These notes report only estimates from a machine-learned model of what the named methods would give, not calculations or measurements. Some random noise has been added.

In this work, the interface segregation energy (referenced to the dopant inside the semiconductor, negative if the best interface site attracts it) for the Er3Si5/Si(110) interface with Be substituting for Si (remark: an idealized interface) at the ML-predicted r2SCAN level is about -1.9 eV.
Within ML-predicted HSE06, the trap binding energy (last interstitial only, all species neutral, positive if trapped) for the complex formed when an extra Cl atom between lattice sites joins a dopant-vacancy complex of composition C4V in silicon comes to about 3.4 eV.
Based on ML-predicted HSE06, the neutral binding energy (referenced to the two isolated neutral defects, positive if pairing is favoured) for SiGe containing the Al-on-Ge substitution and Ta on the Si sublattice as nearest neighbours is estimated at 1.02 eV.
In the ML-predicted HSE06 description of substitutional Sb on the Te site as a nearest neighbour of the Mo_i defect in zinc-blende ZnTe (remark: all defects neutral), the defect-pair binding energy is 1.93 eV.
